Learned estimates of DFT results for known or invented materials:

Crystal; Symmetry; Functional; Maximum ρλ over the transport axes [×10⁻¹⁶ Ω m²]
BaAgAuZn2; Imm2; ML-r²SCAN; 19.8